Estimates for ideal, clean interfaces

ML-r2SCAN+rVV10 run on HfTe5(010)/CoAl(110) junction finished: work of interfacial separation = 1.14 J/m^2